Surrogate-model predictions

With estimated DFT-HSE06, we obtain for the H_i-C_Si associate in zircon-type hafnium orthosilicate (remark: shallow levels aren't counted) a transition level above valence band (+1/-1) of 4.58 eV.
Calculations on the Pd_Si-P_Si associate in diamond cubic silicon (#227) with ML-DFT-HSE06 (remark: shallow levels aren't counted) yield a transition level above valence band (0/-1) of 1.01 eV.
With surrogate DFT-HSE06, we obtain for the Na_i-Ta_Al associate in 2H-aluminum nitride (remark: shallow levels aren't counted) a transition level above valence band (+2/+1) of 3.62 eV.
With ML-predicted DFT-HSE06, we obtain for the Na_Ga-Lu_Ga associate in wurtzite gallium(III) nitride (#186) (remark: shallow levels aren't counted) a transition level above valence band (+1/0) of 0.09 eV.
With ML-predicted DFT-HSE06, we obtain for the P_Zn-Ag_In associate in IGZO (#10) (ordered alloy phase) (remark: shallow levels aren't counted) a transition level above valence band (+1/-1) of 2.89 eV.
Calculations on F on Se's site next to interstitial Co in 2H-WSe2 (P63/mmc) with ML-predicted DFT-HSE06 (remark: shallow levels aren't counted) yield a transition level above valence band (+1/0) of 0.75 eV.
With surrogate DFT-HSE06, we obtain for the Ni_i-K_i associate in bixbyite indium(III) oxide (remark: shallow levels aren't counted) a transition level above valence band (+2/+1) of 2.06 eV.
With ML-predicted DFT-HSE06, we obtain for the Sc_Mg-P_O associate in magnesia (#225) (remark: shallow levels aren't counted) a transition level above valence band (+1/0) of 2.2 eV.
Calculations on the N_i-In_Zr associate in monoclinic zirconium dioxide with ML-predicted DFT-HSE06 (remark: shallow levels aren't counted) yield a transition level above valence band (+2/+1) of 1.33 eV.
With ML-estimated DFT-HSE06, we obtain for the La_Si-Ga_Si associate in sinoite (disilicon dinitride oxide) (remark: shallow levels aren't counted) a transition level above valence band (0/-1) of 1.58 eV.
With surrogate DFT-HSE06, we obtain for the Ti_Hf-P_O associate in monoclinic hafnia (#14) (remark: shallow levels aren't counted) a transition level above valence band (-1/-2) of 4.32 eV.
With estimated DFT-HSE06, we obtain for Fe on Al's site next to a vacancy of O in α-Al2O3 (R-3c) (remark: shallow levels aren't counted) a transition level above valence band (-2/-3) of 7.82 eV.
Calculations on Mo on Ga's site next to interstitial Cu in zinc-blende GaAs (F-43m) with surrogate DFT-HSE06 (remark: shallow levels aren't counted) yield a transition level above valence band (+1/0) of 0.77 eV.
With surrogate DFT-HSE06, we obtain for the Y_Si-Hf_Si associate in alpha-quartz silicon dioxide (#154) (remark: shallow levels aren't counted) a transition level above valence band (+1/0) of 1.18 eV.
With surrogate DFT-HSE06, we obtain for the Ta_Sn-Sc_Sn associate in tetragonal rutile stannic oxide (remark: shallow levels aren't counted) a transition level above valence band (+1/0) of 0.42 eV.
Calculations on the V_O-Ta_Sr associate in antiferrodistortive STO with estimated DFT-HSE06 (remark: shallow levels aren't counted) yield a transition level above valence band (+4/+3) of 2.97 eV.